Estimates, from a fitted model

# ML-estimated fundamental band gap [electron-volts]
RuS1.536Se0.384: 1.27
Eu2OsS6Ni: 0.62
In3Te2S: 0.65
lanthanum chromium cobalt oxide La2CrCoO6: 0.82
Tl2Ga2Te3Se (C2): 1.05
cesium scandium mercury selenide CsScHgSe3: 2.17
MgAl2Cd4S8: 3.11
beryllium tin selenide Be2SnSe4: 1.94